Compound, Symmetry, System, Functional, Result
cubic Ni₄SrSn₃O₁₂, "Im3̄m, no. 229", -, ML-r2SCAN, ⟨ε2^inter⟩ (800–2500 nm) 6.8
triclinic MgFe₃SnMoF₁₅, "P1̄, no. 2", -, ML-r2SCAN+U and HSE06, sub-gap reflectivity R 0.0535
tetragonal neodymium phosphate, "I4₁/amd, no. 141", temp. 300 K, ML-r2SCAN, phonon thermal conductivity for a grain size of 100 nm 7.7 W/mK
Pd4Ni3Fe2, P-3m1, -, ML-r2SCAN, "ħω_p (intraband, unscreened) 5.97 eV"
hexagonal strontium hexagallate, "P6₃/mmc, no. 194", -, ML-r2SCAN+U shifted to the HSE06 gap, zero-frequency electronic refractive index 1.89
La3PdAl3Sn2, P-62m, -, ML-r2SCAN, reflectance at a wavelength of 450 nm 52.9 %
orthorhombic FrBrF₄, "Immm, no. 71", -, ML-r2SCAN, ν of the strongest IR band 453 cm⁻¹
monoclinic Mg₇Bi₆O₁₉, "Cc, no. 9", -, ML-r2SCAN, sub-gap reflectivity R 0.142
trigonal Ca₆Cr₂Sn₂₄Pt₅Au, "P3̄m1, no. 164", -, ML-r2SCAN, lowest of the three principal unscreened plasma energies 2.00 eV
monoclinic gold(III) phosphate, "C2/c, no. 15", (101̄)-oriented surface, ML-r2SCAN, ESS − EV (filled surface states) 0.208 eV
triclinic Ba₅Ga₄As₃Pt₁₄, "P1, no. 1", -, ML-r2SCAN, crystallographic density Dx 11.7 g/cc
cubic Fe₂ZnAl, "Fm3̄m, no. 225", -, ML-r2SCAN, reflectance at a wavelength of 550 nm 50.8 %
monoclinic Al₂₃Ge₆RuO₄₈, "Pm, no. 6", -, ML-r2SCAN, largest atomic magnetic moment 0.71 μ_B
hexagonal Ti₃Nb₂AlSn₃, "P6₃/mcm, no. 193", -, ML-r2SCAN, imaginary part of the interband dielectric function at 1 eV 36.6
triclinic Ba₂Mg₂Zn₆Sb₂S₁₃, "P1̄, no. 2", -, ML-r2SCAN + spin-orbit coupling, spin-splitting parameter α of the valence band 0.0000 eV Å
tetragonal CdGaAlS₄, "I4̄, no. 82", -, ML-r2SCAN, cohesive energy Ec 3.74 eV per atom